Neural-network predictions for possibly hypothetical materials (not simulated directly).

We ran ML-r2SCAN on Sr$_2$Cu$_3$Al$_4$Zn (space group P$\bar{4}$m2) and found that its −ε′/ε″ (633 nm) is 0.8.
We ran ML-r2SCAN on LiAgAl$_2$Se$_4$ (space group I$\bar{4}$) and found that its total magnetic moment per atom is 0.00 Bohr magnetons per atom.